# Predictions of a model fitted to DFT for known or invented materials

TiDyO₃Cl (#12) / ML-DFT-HSE06 (remark: without LO-TO splitting) / highest phonon wavenumber at q = 0 (without LO–TO splitting): 785 cm^-1
lithium holmium tungsten oxide (LiHoW₂O₈) (#13) / ML-DFT-r2SCAN (remark: without LO-TO splitting) / highest phonon wavenumber at q = 0 (without LO–TO splitting): 927 cm^-1